Surrogate-model predictions for known or invented materials:

With ML-r2SCAN+rVV10, we obtain for the 1L WSe$_2$/Cu(111) interface an ideal work of separation (unrelaxed) of 0.78 J/m2.

Calculations on the 1L h-BN/Nb(100) interface with ML-r2SCAN+rVV10 yield an ideal work of separation (unrelaxed) of 1.08 J/m2.

With ML-r2SCAN+rVV10, we obtain for the 1L SnSe/Co(10$\bar{1}$0) interface an ideal work of separation (unrelaxed) of 2.59 J/m2.

Calculations on monolayer arsenene on Tl(10-10) with ML-r2SCAN+rVV10 yield an ideal work of separation (unrelaxed) of 0.42 J/m2.

With ML-r2SCAN+rVV10, we obtain for the 1L HfS$_2$/Cu(110) interface an ideal work of separation (unrelaxed) of 1.13 J/m2.

Calculations on the 1L GeS/HfSiS interface with ML-r2SCAN+rVV10 yield an ideal work of separation (unrelaxed) of 0.32 J/m2.

With ML-r2SCAN+rVV10, we obtain for the 1L Bi$_2$Se$_3$/Ca$_2$N interface an ideal work of separation (unrelaxed) of 2.79 J/m2.

With ML-r2SCAN+rVV10, we obtain for the 1L HfS$_2$/VN(100) interface an ideal work of separation (unrelaxed) of 0.75 J/m2.

With ML-r2SCAN+rVV10, we obtain for the 1L ZrS$_2$/IrO$_2$(110) interface an ideal work of separation (unrelaxed) of 0.37 J/m2.

With ML-r2SCAN+rVV10, we obtain for the 1L PtSe$_2$/Ni(100) interface an ideal work of separation (unrelaxed) of 1.83 J/m2.

Calculations on the 1L phosphorene/RuO$_2$(110) interface with ML-r2SCAN+rVV10 yield an ideal work of separation (unrelaxed) of 2.14 J/m2.

Calculations on the 1L α-In$_2$Se$_3$ (tetrahedral In down)/Co(10$\bar{1}$0) interface with ML-r2SCAN+rVV10 yield an ideal work of separation (unrelaxed) of 3.02 J/m2.

Calculations on the 1L InSe/NbC(100) interface with ML-r2SCAN+rVV10 yield an ideal work of separation (unrelaxed) of 0.53 J/m2.

With ML-r2SCAN+rVV10, we obtain for the 1L MoSi$_2$N$_4$/IrO$_2$(110) interface an ideal work of separation (unrelaxed) of 0.51 J/m2.

With ML-r2SCAN+rVV10, we obtain for monolayer WSSe (S side down) on Ir(100) an ideal work of separation (unrelaxed) of 1.65 J/m2.

Calculations on the 1L PbI$_2$/Ti$_2$CCl$_2$ interface with ML-r2SCAN+rVV10 yield an ideal work of separation (unrelaxed) of 0.19 J/m2.

With ML-r2SCAN+rVV10, we obtain for the 1L SnS/TiSe$_2$ interface an ideal work of separation (unrelaxed) of 0.35 J/m2.

Calculations on monolayer ZrS2 on HfN(100) with ML-r2SCAN+rVV10 yield an ideal work of separation (unrelaxed) of 2.18 J/m2.

Calculations on monolayer SnSe2 on RuAl(110) with ML-r2SCAN+rVV10 yield an ideal work of separation (unrelaxed) of 4.93 J/m2.

Calculations on monolayer h-BN on ZrSiS with ML-r2SCAN+rVV10 yield an ideal work of separation (unrelaxed) of 0.28 J/m2.

With ML-r2SCAN+rVV10, we obtain for the 1L BiOI/Os(10$\bar{1}$0) interface an ideal work of separation (unrelaxed) of 0.83 J/m2.

Calculations on the 1L GeSe/As(0001) interface with ML-r2SCAN+rVV10 yield an ideal work of separation (unrelaxed) of 0.36 J/m2.

Calculations on the 1L HfS$_2$/Rh(111) interface with ML-r2SCAN+rVV10 yield an ideal work of separation (unrelaxed) of 1.64 J/m2.

With ML-r2SCAN+rVV10, we obtain for monolayer SnO on Ta(111) an ideal work of separation (unrelaxed) of 2.27 J/m2.

Calculations on the 1L ZrS$_2$/Bi(0001) interface with ML-r2SCAN+rVV10 yield an ideal work of separation (unrelaxed) of 0.35 J/m2.

With ML-r2SCAN+rVV10, we obtain for monolayer h-BN on Mg(0001) an ideal work of separation (unrelaxed) of 0.19 J/m2.

Calculations on the 1L GaS/HfN(100) interface with ML-r2SCAN+rVV10 yield an ideal work of separation (unrelaxed) of 1.91 J/m2.

Calculations on the 1L α-In$_2$Se$_3$ (octahedral In down)/HfSiS interface with ML-r2SCAN+rVV10 yield an ideal work of separation (unrelaxed) of 0.33 J/m2.

Calculations on monolayer GaTe on Nb2CS2 with ML-r2SCAN+rVV10 yield an ideal work of separation (unrelaxed) of 0.27 J/m2.

With ML-r2SCAN+rVV10, we obtain for the 1L BiOBr/ZrSiTe interface an ideal work of separation (unrelaxed) of 0.21 J/m2.

Calculations on the 1L MoTe$_2$/Bi(0001) interface with ML-r2SCAN+rVV10 yield an ideal work of separation (unrelaxed) of 0.30 J/m2.

Calculations on the 1L WSSe (Se side down)/IrTe$_2$ interface with ML-r2SCAN+rVV10 yield an ideal work of separation (unrelaxed) of 0.31 J/m2.